ML-DFT-r2SCAN gives Nb2BeSi(1 0 0) [P21/m, No. 11] a workfunction of 4.54 eV.
ML-DFT-r2SCAN predicts that a neutral vacant Zr site in ZrO2 [P3121, No. 152] (zirconium-rich environment) has an E_form of 15.15 eV.